Values estimated by a neural network for possibly hypothetical materials.

Formula; Theory; Remark; Interfacial cleavage energy [J/m^2]
Ni2Si(101) covered by TiAl(101); ML-r2SCAN+rVV10; this method failed a lab check; 3.95
Sc2Si2O7(111) covered by Pb(001); ML-r2SCAN+rVV10; this method failed a lab check; 0.35
Al2SiO5(001) covered by Zn(0001); ML-r2SCAN+rVV10; this method failed a lab check; 0.59
V-terminated V3Si(001) covered by Ag(111); ML-r2SCAN+rVV10; this method failed a lab check; 2.57
Zr-terminated CaZrO3(010) covered by Rh(001); ML-r2SCAN+rVV10; this method failed a lab check; 1.82
In(101) on TiSi2(111) (C49 structure); ML-r2SCAN+rVV10; this method failed a lab check; 1.26
RuAl(110) on YPO4(100) (zircon structure); ML-r2SCAN+rVV10; this method failed a lab check; 0.84
LaPO4(010) covered by CuAu(101); ML-r2SCAN+rVV10; this method failed a lab check; 0.56
N-terminated Ta2N(0001) covered by Pd(111); ML-r2SCAN+rVV10; this method failed a lab check; 2.31
Ti2N(111) covered by Pb(001); ML-r2SCAN+rVV10; this method failed a lab check; 1.48
Ir(001) on Mo-ended Mo2B(001) (CuAl2 structure); ML-r2SCAN+rVV10; this method failed a lab check; 6.39
Ti-terminated Ti5Si3(10−11) covered by CoAl(110); ML-r2SCAN+rVV10; this method failed a lab check; 3.53